Machine-learning estimates for real and hypothetical materials.

With ML-r2SCAN+rVV10, we obtain for the Mo(100)/Co2Al9(001) interface a junction contact potential of -0.34 eV. With ML-DFT-r2SCAN, we obtain for Ni5SnBi (space group P4/mmm, no. 123) an elastic stiffness constant C12 of 117 GPa. Calculations on Y4Nb6Zn2IrW (space group P4/nmm, no. 129) with ML-DFT-r2SCAN yield an imaginary part of the dielectric constant due to interband transitions at 2 eV of 22.1. With ML-DFT-r2SCAN, we obtain for Ca3Y3Si8Ag4 (space group C2/m) an elastic stiffness constant C66 of 48.8 GPa. With ML-DFT-r2SCAN, we obtain for Zr2CoNi (space group Fm-3m) a N(EF) of 0.79 per eV per atom. Calculations on C11H17CdCl2S3 (space group P-1, no. 2) with ML-r2SCAN+rVV10 yield a crystallographic density Dx of 1.84 g/cm3. Calculations on Cu2SiS3 (space group Cmc21) with ML-DFT-r2SCAN yield a maximum longitudinal piezoelectric voltage coefficient g33* of 14 mV m/N. Calculations on Hf2Al2ZnGa2Hg (space group P4/mmm, no. 123) with ML-DFT-r2SCAN yield a lowest bulk plasmon energy of 15.1 eV. Calculations on Mg7Be8InS16 (space group R3) with ML-r2SCAN+rVV10 yield a Debye temperature from the mean phonon frequency of 584 K. Calculations on Sn2H10GaP (space group C2/c, no. 15) with ML-r2SCAN+rVV10 shifted to the HSE06 gap yield a RI (long-wavelength limit) of 2.03. Calculations on CsIr2Al9 (space group Amm2) with ML-DFT-r2SCAN yield a magnetic moment of 0.000 μ_B/atom. Calculations on the GaAs/GaAs1−xPx (x = 0.625) interface (substrate: AlAs0.5P0.5(001)) with ML-HSE06+SOC yield a predicted band gap of GaAs0.375P0.625 of 1.94 eV. Calculations on AcNi2Ge2 (space group P4/nmm, no. 129) with ML-DFT-r2SCAN yield a N(EF) of 0.65 per eV per atom. With ML-DFT-r2SCAN, we obtain for VGa27Sb6As4P18 (space group I222, no. 23) a longitudinal sound velocity of 5.44 km/s. With ML-DFT-r2SCAN, we obtain for Y2TiO5 (space group Cmc21, no. 36) a modulus of hydrostatic compression of 145 GPa. Calculations on YCr4CuW2O16 (space group C2/m, no. 12) with ML-r2SCAN+U yield a modulus of hydrostatic compression of 170 GPa.